Surrogate-model predictions

{"formula": "orthorhombic Ir3Si4(100)/trigonal Ni2In3(0001) interface", "xc": "estimated r²SCAN+rVV10", "work of separation [J/m²]": 2.53}
{"formula": "orthorhombic TiSi(001)/α-Co2Si(001) interface", "xc": "estimated r²SCAN+rVV10", "work of separation [J/m²]": 3.42}
{"formula": "Fm-3m ScB12(111) on P6/mmm SrPd5(0001)", "xc": "estimated r²SCAN+rVV10", "work of separation [J/m²]": 4.56}
{"formula": "P-6m2 WN(0001) on Fm-3m Ag(111)", "xc": "estimated r²SCAN+rVV10", "work of separation [J/m²]": 3.53}
{"formula": "orthorhombic perovskite GdGaO3(110)/rhombohedral Sr3P2O8(0001) interface", "xc": "estimated r²SCAN+rVV10", "work of separation [J/m²]": 1.58}
{"formula": "hexagonal Hf(0001)/cubic HfRu(100) interface", "xc": "estimated r²SCAN+rVV10", "work of separation [J/m²]": 5.43}
{"formula": "tetragonal XeIF7(001)/TiO2(112) (I41/amd) interface", "xc": "estimated r²SCAN+rVV10", "work of separation [J/m²]": 0.23}
{"formula": "orthorhombic YGe3(001)/rhombohedral RbDyS2(0001) interface", "xc": "estimated r²SCAN+rVV10", "remark": "this method failed a lab check: work of separation", "work of separation [J/m²]": 0.28}